According to ML-r2SCAN+rVV10, NaHoS2 (10-14)/ZnAl2Se4 (100) has an interfacial dipole shift of -0.1 eV.